Estimated by a model fitted to DFT

| crystal | functional | remark | interface separation energy [J/m^2] |
|---|---|---|---|
| P6/mmm yttrium disilicide (10-10)/C2/c Ba2ZnO3(001) stack | ML-r²SCAN+rVV10 | this method failed a lab check: work of separation | 1.3 |
| Cmcm Zr3AlN(001)/Pm-3n V3Sn(111) stack | ML-r²SCAN+rVV10 | - | 4 |
| I-42d CaGeN2(001) on I-42m Ag2ZnSnS4(001) | ML-r²SCAN+rVV10 | - | 1.2 |
| Im-3m iron(110)/P-421m barium tritelluride (100) stack | ML-r²SCAN+rVV10 | this method failed a lab check: work of separation | 2 |